Estimates from a network trained on simulations for real and hypothetical materials:

Formula, Functional, Remark, Barrier height ΦBn [eV]
hafnium oxide (010) [Pbca] with a titanium nitride (100) [Fm-3m] overlayer, ML-r²SCAN+rVV10 with HSE06 band edges, this method failed a lab check, 1.40
strontium stannate (010) [Pnma] with a scandium trialuminide (100) [Pm-3m] overlayer, ML-r²SCAN+rVV10 with HSE06 band edges, this method failed a lab check, -0.10
tetraindium triselenide (010) [Pnnm] with a HoHg(110) [Pm-3m] overlayer, ML-r²SCAN+rVV10 with HSE06 band edges, this method failed a lab check; 4f levels left out, 0.02
calcium sulfide (100) [Fm-3m] with a holmium(0001) [P63/mmc] overlayer, ML-r²SCAN+rVV10 with HSE06 band edges, this method failed a lab check; 4f levels left out, 0.21
P63/mmc Os(0001) on P-3m1 SrZn2As2(10-11), ML-r²SCAN+rVV10 with HSE06 band edges, this method failed a lab check, 0.33
"Ba3Nb2O8(01-12) [R-3m] with an antimony(0001) [R-3m] overlayer, coincidence cell 2", ML-r²SCAN+rVV10 with HSE06 band edges, this method failed a lab check, 2.88
"sodium selenide (110) [Fm-3m] with a scandium trialuminide (100) [Pm-3m] overlayer, coincidence cell 3", ML-r²SCAN+rVV10 with HSE06 band edges, this method failed a lab check, 0.29
Fm-3m YH2(110) on Aea2 Si2CN4(100), ML-r²SCAN+rVV10 with HSE06 band edges, this method failed a lab check, 2.26
NaMgAs(001) [P4/nmm] with a nickel germanide (101) [Pnma] overlayer, ML-r²SCAN+rVV10 with HSE06 band edges, this method failed a lab check, 0.68
Pnma MoGe2(100) on P63/mmc MgMoN2(0001), ML-r²SCAN+rVV10 with HSE06 band edges, this method failed a lab check, 1.48
Im-3m Fe(110) on Pbam PbZrO3(001), ML-r²SCAN+rVV10 with HSE06 band edges, this method failed a lab check, 0.72
ScAlCO(10-11) [R-3m] with an actinium dihydride (111) [Fm-3m] overlayer, ML-r²SCAN+rVV10 with HSE06 band edges, this method failed a lab check, 0.40
Fd-3m ScNi2(110) on R-3m LiRhO2(0001), ML-r²SCAN+rVV10 with HSE06 band edges, this method failed a lab check, 0.70
I4/mcm Ta2Si(101) on P63/mmc BN(0001), ML-r²SCAN+rVV10 with HSE06 band edges, this method failed a lab check, 1.88
P6422 TaSi2(10-10) on P4/nmm BiOBr(001), ML-r²SCAN+rVV10 with HSE06 band edges, this method failed a lab check, -0.55
gallium(III) sulfide (010) [Cc] with a TiAlN2(001) [P4/mmm] [rock salt (100)] overlayer, ML-r²SCAN+rVV10 with HSE06 band edges, this method failed a lab check, 0.93
I-4 Zr3Te(100) on Ia-3 Y2O3(110), ML-r²SCAN+rVV10 with HSE06 band edges, this method failed a lab check, 1.03
OsAs2(101) [Pnnm] with an aluminum(100) [Fm-3m] overlayer, ML-r²SCAN+rVV10 with HSE06 band edges, this method failed a lab check, 0.61
Fm-3m Rh(100) on P2/c ZnWO4(110), ML-r²SCAN+rVV10 with HSE06 band edges, this method failed a lab check, 1.02
germanium selenide (11-20) [R3m] with an erbium(0001) [P63/mmc] overlayer, ML-r²SCAN+rVV10 with HSE06 band edges, this method failed a lab check; 4f levels left out, 0.49
"strontium fluoride (111) [Fm-3m] with a NbAu2(10-10) [P6/mmm] overlayer, coincidence cell 2", ML-r²SCAN+rVV10 with HSE06 band edges, this method failed a lab check, 1.95
bismuth oxytelluride (101) [I4/mmm] with an yttrium hexaboride (110) [Pm-3m] overlayer, ML-r²SCAN+rVV10 with HSE06 band edges, this method failed a lab check, -0.59
magnesium iodide (0001) [P-3m1] with a niobium nitride (10-11) [P-6m2] overlayer, ML-r²SCAN+rVV10 with HSE06 band edges, this method failed a lab check, 0.28
InGaSb2(112) [P-4m2] [zincblende (110)] with a copper(100) [Fm-3m] overlayer, ML-r²SCAN+rVV10 with HSE06 band edges, this method failed a lab check, -0.01
copper scandium oxide (10-10) [P63/mmc] with a copper(II) sulfide (0001) [P63/mmc] overlayer, ML-r²SCAN+rVV10 with HSE06 band edges, this method failed a lab check, 1.62
sodium antimonide (10-10) [P63/mmc] with a Nb3Au(110) [Pm-3n] overlayer, ML-r²SCAN+rVV10 with HSE06 band edges, this method failed a lab check, -0.22
zinc fluoride (110) [P42/mnm] with a zirconium(10-11) [P63/mmc] overlayer, ML-r²SCAN+rVV10 with HSE06 band edges, this method failed a lab check, 0.81
neodymium oxybromide (001) [P4/nmm] with a platinum(111) [Fm-3m] overlayer, ML-r²SCAN+rVV10 with HSE06 band edges, this method failed a lab check; 4f levels left out, 2.57
potassium hydride (100) [Fm-3m] with a nickel germanide (101) [Pnma] overlayer, ML-r²SCAN+rVV10 with HSE06 band edges, this method failed a lab check, 1.40
Ba4As2O(001) [I4/mmm] with a nickel diantimonide (010) [Pnnm] overlayer, ML-r²SCAN+rVV10 with HSE06 band edges, this method failed a lab check, 0.63
CaGa4O7(110) [C2/c] with an indium(001) [I4/mmm] overlayer, ML-r²SCAN+rVV10 with HSE06 band edges, this method failed a lab check, 0.80
zinc sulfide (110) [F-43m] with a Cr5B3(001) [I4/mcm] overlayer, ML-r²SCAN+rVV10 with HSE06 band edges, this method failed a lab check, 1.00